# Learned estimates of DFT results for materials that may not exist (not simulated directly)

Task: estimate the ML-HSE06 + spin-orbit coupling result for the In0.9375Ga0.0625As0.9375Sb0.0625/Al0.25Ga0.75As0.25Sb0.75 heterojunction, coherently strained to (001)-oriented InP (remark: this method failed a lab check).
Answer: valence band discontinuity ΔEv (positive if higher in In0.9375Ga0.0625As0.9375Sb0.0625) -0.31 eV